Estimated by a model fitted to DFT

| Crystal | Functional | Remark | Result |
|---|---|---|---|
| P63/mmc C(0001) on I4/mmm Ca4As2O(101) | surrogate r2SCAN+rVV10 | this method failed a lab check: work of separation | work of interfacial separation 0.42 J/m^2 |
| P21/c Pt5Se4(001) on Pnma LaScO3(001) | surrogate r2SCAN+rVV10 | this method failed a lab check: work of separation | work of interfacial separation 0.87 J/m^2 |
| MoSi₂(110)/Al(001) interface | surrogate r2SCAN+rVV10 | this method has passed no lab check, and failed one on pairs that react | work of separation (WoS) 2.57 J/m^2 |
| Hf₂S(0001)/Tm(101̄0) interface | surrogate r2SCAN+rVV10 | - | work of interfacial separation 3.38 J/m^2 |
| Cu(111)/Co₂Si(101) interface | surrogate r2SCAN+rVV10 | - | work of interfacial separation 3.75 J/m^2 |
| Hf(101̄1)/BaPd(010) interface | surrogate r2SCAN+rVV10 | - | work of interfacial separation 1.91 J/m^2 |
| GaAs(110)/XeF₄(102̄) interface | surrogate r2SCAN+rVV10 | - | work of interfacial separation 2.29 J/m^2 |
| Co₂Si(001)/BaAg₅(0001) interface | surrogate r2SCAN+rVV10 | - | work of interfacial separation 2.22 J/m^2 |
| TiB(101)/Au(001) interface | surrogate r2SCAN+rVV10 | this method has passed no lab check, and failed one on pairs that react | work of separation (WoS) 3.12 J/m^2 |
| ThCl₄(101)/BeAl₂O₄(100) interface | surrogate r2SCAN+rVV10 | - | work of interfacial separation 0.9 J/m^2 |
| Fd-3m MgCu2(110) on Fm-3m GeTe(110) | surrogate r2SCAN+rVV10 | this method failed a lab check: work of separation | work of interfacial separation 1.74 J/m^2 |
| Cr(100)/NaYS₂(0001) interface | surrogate r2SCAN+rVV10 | this method failed a lab check: work of separation | work of interfacial separation 0.45 J/m^2 |
| NdPt₂(111)/LiF(100) interface | surrogate r2SCAN+rVV10 | this method failed a lab check: work of separation | work of interfacial separation 0.61 J/m^2 |
| P63mc ZnS(0001)A on Fd-3m C(100) | surrogate r2SCAN+rVV10 | - | work of interfacial separation 2.62 J/m^2 |
| AlN(0001)B/PtS₂(0001) interface | surrogate r2SCAN+rVV10 | - | work of interfacial separation 0.9 J/m^2 |
| ZnF₂(110)/HfPdSn(100) interface | surrogate r2SCAN+rVV10 | - | work of interfacial separation 1.33 J/m^2 |